Rough figures, taken from calculations and perturbed at random

{"formula": "monoclinic HfO2", "case": "nearest-neighbor pair of silicon on the hafnium site and magnesium replacing a hafnium atom", "xc": "approximate HSE06", "remark": "some electrons of Mg_Hf–Si_Hf(-3) may be the host's own", "energy of the -2/-3 transition below the conduction band bottom [eV]": 1.16}
{"formula": "HfZrO4", "sg": "Pc", "case": "first-neighbour pair formed by Ta substituting for Hf and Y occupying one Hf site, an ordered alloy", "xc": "approximate HSE06", "remark": "some electrons of Ta_Hf–Y_Hf(-4) may be the host's own; some electrons of Ta_Hf–Y_Hf(-5) may be the host's own; Ta_Hf–Y_Hf(-5) may not be converged", "-4/-5 level relative to the VBM [eV]": 5.99}
{"formula": "θ-Al2O3", "case": "vacancy on the Al sublattice adjacent to a vacant O site", "xc": "approximate HSE06", "remark": "v_Al(-3) may not be converged", "complex binding energy, v_Al(-3) + v_O(+2) → v_Al–v_O(-1) [eV]": 4.74}
{"formula": "β-Ga2O3", "sg": "C2/m", "case": "nearest-neighbor pair of Ti replacing a Ga atom and a S_O substitution", "xc": "approximate HSE06", "remark": "S_O–Ti_Ga(+5) may not be converged", "ε(+5/+3) − E_V [eV]": 0.86}
{"formula": "monoclinic ZrO2", "sg": "P21/c", "case": "C replacing an O atom next to substitutional Sr on the Zr sublattice", "xc": "approximate HSE06", "ε(-2/-4) above the valence band maximum [eV]": 4.39}
{"formula": "4H-SiC", "sg": "P63mc", "case": "F on C's site next to vanadium (V, which isn't a vacancy) on Si's site", "xc": "approximate hybrid DFT (HSE06)", "transition level below conduction band (+3/+2) [eV]": 2.77}
{"formula": "InGaZnO4", "sg": "P2/m", "case": "complex of Sn at a Ga site and an extra, interstitial H atom, an ordered alloy", "xc": "approximate HSE06", "binding energy (positive if they attract) (between neutral defects) [eV]": -0.67}
{"formula": "α-quartz SiO2", "case": "Mg_Si-Na_i complex", "xc": "approximate HSE06", "remark": "the host may rearrange around Mg_Si–Na_i(+1); the host may rearrange around Mg_Si(0)", "binding energy for Mg_Si(0) + Na_i(+1) → Mg_Si–Na_i(+1) [eV]": 0.54}
{"formula": "wurtzite AlN", "case": "Mg on Al's site next to Zr on Al's site", "xc": "approximate HSE06", "complex binding energy for total charge -1 [eV]": -0.22}